Surrogate-model predictions

Boron substituting for aluminum paired with indium substituting for aluminum in corundum (Al2O3) was studied in surrogate HSE06, where its binding energy (positive if they attract) (B_Al(+2) + In_Al(0) → B_Al–In_Al(+2)) equals 0.37 eV.
Within estimated HSE06, the Si_Hf-Li_i pair in monoclinic HfO2 (remark: shallow levels aren't counted) is found to have a E(0/-1) − E_VBM of 4.63 eV.
Within ML-estimated HSE06, W in interstitial configuration in the +4 charge state in ZrO2 (tetragonal) is found to have a diffusion barrier of 2.35 eV.
A substitutional vanadium impurity at the Si site adjacent to a substitutional As impurity at the C site in 4H-SiC was studied in estimated HSE06, where its complex binding energy (As_{C}⁺¹ + vanadium_{Si}⁰ → (As_{C}-vanadium_{Si})⁺¹, isolated defects minus complex) equals 0.73 eV.
Within ML-predicted HSE06, a nearest-neighbor pair of a vacant oxygen site and a Ca_Ga substitution in β-Ga2O3 (remark: shallow levels aren't counted) is found to have a +1/-1 level, VBM-referenced of 3.27 eV.